Estimated by a model fitted to DFT

[ML-estimated r²SCAN+rVV10] cubic CdTe(100) grown on rhombohedral AlF3(10-14): work of separation = 0.45 J/m²
[ML-estimated r²SCAN+rVV10] cubic YH2(111) grown on tetragonal Hf5Te4(110): work of separation = 1.11 J/m²
[ML-estimated r²SCAN+rVV10] F-43m LuNiSb(100) on R-3m Ca2AsI(10-14): work of separation = 1.52 J/m²
[ML-estimated r²SCAN+rVV10] I4/mcm Ba3SiO5(001) on Fm-3m SrO(100): work of separation = 0.66 J/m²
[ML-estimated r²SCAN+rVV10] Cu(111) on CeO2(110) (fluorite structure) (remark: this method failed a lab check: a work of adhesion's change between two substrates): work of separation = 1.24 J/m²
[ML-estimated r²SCAN+rVV10] cubic SrTiO3(110) grown on cubic ErAuSn(110): work of separation = 1.67 J/m²
[ML-estimated r²SCAN+rVV10] α-SrTa2O6(100) grown on orthorhombic CaSnO3(100): work of separation = 2.77 J/m²
[ML-estimated r²SCAN+rVV10] TiN(001)/Sn-ended 211 MAX-type Ti2SnC(0001) interface (remark: this method has passed no lab check, and failed one on pairs that react): work of separation = 1.52 J/m²
[ML-estimated r²SCAN+rVV10] orthorhombic Ag3Sn(100) grown on tetragonal Hf3Te2(001): work of separation = 0.57 J/m²
[ML-estimated r²SCAN+rVV10] orthorhombic ZrGeTe4(010) grown on tetragonal ZnF2(100): work of separation = 0.22 J/m²
[ML-estimated r²SCAN+rVV10] Rh(001)/thortveitite-type Y2Si2O7(110) interface (remark: this method failed a lab check: a work of adhesion's change between two substrates): work of separation = 1.34 J/m²
[ML-estimated r²SCAN+rVV10] Pd(001) on WSi2(110) (molybdenum disilicide structure) (remark: this method has passed no lab check, and failed one on pairs that react): work of separation = 4.37 J/m²